* monoclinic SSe4Br (010) (C2/m, #12): ML-r2SCAN+rVV10 electron work function 5.33 eV
* glassy Fe68Ti11P14Te7: ML-r²SCAN (remark: a learned potential made the glass; the modulus is about 15% above a fully relaxed glass's) Young's modulus 120 GPa